# Machine-learning estimates for possibly hypothetical materials (not calculations)

MnZnP7 in P1; ML-DFT (r2SCAN); bulk elastic modulus 110 GPa
GePoS2Y2 in Pmmn, No. 59; ML-r²SCAN+rVV10; enthalpy of formation -1.66 eV/atom
silicon-antimony-tellurium glass (15 at.% Si, 20 at.% Sb and 65 at.% Te); ML-r²SCAN+D3 (remark: a learned potential made the glass); E_form 0.01 eV/atom
amorphous Si70Se22Ca8 oxide; ML-r²SCAN+rVV10 (remark: a learned potential made the glass); Young modulus 55 GPa